Estimates, from a fitted model

Columns: ML-estimated enthalpy of formation ΔH_f [eV/atom]; ML-estimated Debye characteristic temperature [K]
Cl₃CoIn₃Na₄O₆: -1.83 317
GdV3O9: -2.70 355
Cl₆GeK₂: -1.63 190
InCl3: -1.40 166
Na2H2SO5: -1.72 386
P₂Y: -1.18 408
SrMgTi2O6: -3.37 590
Ag₂GaHgI₇: -0.43 103